compound  symmetry  method  remark  predicted absorption edge offset above Eg [eV]
ordered Cs1.5Rb0.5Cu3O4  P1  ML-r²SCAN+U shifted to the HSE06 gap  -  0.11
Sr2CoTeO6  P-1  ML-r²SCAN+U shifted to the HSE06 gap  -  0.93
Pa2Y4Ca3N10  P2_1  ML-r²SCAN shifted to the HSE06 gap  -  0.15
PdSrTeO6  P-31c  ML-r²SCAN shifted to the HSE06 gap  -  0.08
ScLa3H4S4  P2_1  ML-r²SCAN shifted to the HSE06 gap  -  0.45
CuBaO2  P3_121  ML-r²SCAN shifted to the HSE06 gap  -  0.07
C18H10Cl2N2O  P-1  ML-r²SCAN+rVV10 shifted to the HSE06 gap  -  0.05
RbSrPrCl6  Cm  ML-r²SCAN+rVV10 shifted to the HSE06 gap  4f levels left out  0.12
TaO2Cl  Cmcm  ML-r²SCAN+rVV10 shifted to the HSE06 gap  -  0.32
CuHoPbSe3  Pnma  ML-r²SCAN shifted to the HSE06 gap  4f levels left out  0.25
Y4Al4O11  Pm  ML-r²SCAN shifted to the HSE06 gap  -  0.30
ordered Hf0.5Ti0.5S2  P2/m  ML-r²SCAN+rVV10 shifted to the HSE06 gap  -  0.24